IrBiP (space group #173) / ML-HSE06, on the structure from r2SCAN / ε∞ (HSE06): 24.2
amorphous SiO2/HfO2 with an oxide layer of Y, at 10.9×10¹⁴ cations/cm² / ML-DFT-r2SCAN (remark: a learned potential made the glass; this method failed a lab check; the HfO2 is largely crystalline) / threshold voltage shift ΔVth: -0.389 V
As2O3 (space group Pccn), (032) surface, from the bulk band edges / ML-DFT-HSE06 / E_vac − E_VBM: 6.55 eV
amorphous Si71Mg21Al8 oxide / ML-DFT-r2SCAN (remark: a learned potential made the glass) / formation energy E_f: -2.93 eV/atom